These calculated values have been blurred a little, so none is exact.

Within the approximate HSE06 approximation, the pairing energy (positive if bound) for neutral defects for Hf on Al's site next to Mg on Al's site in wurtzite AlN (P63mc) takes the value 5.06 eV.
Applied to a germanium dopant on a zirconium site complexed with a nitrogen dopant on an oxygen site (Ge<sub>Zr</sub>–N<sub>O</sub>) in monoclinic zirconium oxide (P2<sub>1</sub>/c), approximate HSE06 gives the pairing energy (positive if bound) for neutral defects as 0.60 eV.
The pairing energy (positive if bound) for neutral defects for a fluorine dopant on an oxygen site complexed with an yttrium dopant on a hafnium site (F<sub>O</sub>–Y<sub>Hf</sub>) in monoclinic ordered Hf<sub>0.5</sub>Zr<sub>0.5</sub>O<sub>2</sub> (Pc, atomically ordered alloy), according to approximate HSE06, is about 4.82 eV.
The short answer is that the approximate HSE06 pairing energy (positive if bound) for neutral defects for a fluorine dopant on an oxygen site complexed with a magnesium dopant on a hafnium site (F<sub>O</sub>–Mg<sub>Hf</sub>) in monoclinic ordered Hf<sub>0.5</sub>Zr<sub>0.5</sub>O<sub>2</sub> (Pc, atomically ordered alloy) (remark: the host may rearrange around Mg_Hf(0)) is 4.66 eV.
The pairing energy (positive if bound) for neutral defects obtained with approximate HSE06 for a phosphorus dopant on a selenium site complexed with a tungsten vacancy defect (P<sub>Se</sub>–Vac<sub>W</sub>) in 2H-tungsten(IV) selenide (P6<sub>3</sub>/mmc) (remark: P_Se–v_W(0) can rearrange into a lower defect; P_Se–v_W can rearrange into a lower defect) is about 0.96 eV.
Here the pairing energy (positive if bound) for neutral defects for an oxygen dopant on a carbon site complexed with an oxygen dopant on a carbon site (O<sub>C</sub>–O<sub>C</sub>) in 3C-carborundum (F-43m) is given by approximate HSE06 as about 0.8 eV.
Result for a magnesium dopant on a gallium site complexed with a manganese dopant on a gallium site (Mg<sub>Ga</sub>–Mn<sub>Ga</sub>) in wurtzite gallium(III) nitride, approximate HSE06 level, pairing energy (positive if bound) for neutral defects: about 1.7 eV.
The approximate HSE06 result for the pairing energy (positive if bound) for neutral defects of a vacancy of C next to a vacancy of C in C (Fd-3m) is 4.00 eV.
In the approximate HSE06 description of a carbon dopant on a silicon site complexed with an oxygen dopant on a nitrogen site (C<sub>Si</sub>–O<sub>N</sub>) in β-trisilicon tetranitride (remark: the host may rearrange around O_N(0)), the pairing energy (positive if bound) for neutral defects is about 3.7 eV.
When B on Si's site next to interstitial Na in diamond cubic Si (Fd-3m) is treated with approximate HSE06, the pairing energy (positive if bound) for neutral defects is 1.5 eV.
The approximate HSE06 number for the pairing energy (positive if bound) for neutral defects of a carbon dopant on an aluminum site complexed with an aluminum vacancy defect (C<sub>Al</sub>–Vac<sub>Al</sub>) in alpha-aluminium oxide (R-3c) (remark: v_Al can rearrange into a lower defect) is about 5.24 eV.
In this work, the pairing energy (positive if bound) for neutral defects for a nitrogen dopant on a selenium site complexed with an oxygen dopant on a selenium site (N<sub>Se</sub>–O<sub>Se</sub>) in 2H-tungsten(IV) selenide at the approximate HSE06 level is about -0.09 eV.
For Al on Ga's site next to interstitial Ga in β-Ga2O3 (C2/m), approximate HSE06 gives the pairing energy (positive if bound) for neutral defects as 0.22 eV.
Result for a magnesium dopant on a titanium site complexed with an yttrium dopant on a titanium site (Mg<sub>Ti</sub>–Y<sub>Ti</sub>) in anatase (titania) (remark: the host may rearrange around Mg_Ti–Y_Ti(0)), approximate HSE06 level, pairing energy (positive if bound) for neutral defects: 1.39 eV.
The approximate HSE06 number for the pairing energy (positive if bound) for neutral defects of a scandium dopant on an aluminum site complexed with a titanium dopant on an aluminum site (Sc<sub>Al</sub>–Ti<sub>Al</sub>) in wurtzite aluminium nitride (P6<sub>3</sub>mc) is -0.34 eV.
Q: What is the approximate HSE06 pairing energy (positive if bound) for neutral defects for Cl on S's site next to Cl on S's site in zinc-blende ZnS (F-43m) (remark: the host may rearrange around Cl_S–Cl_S(0))? A: 1.30 eV.
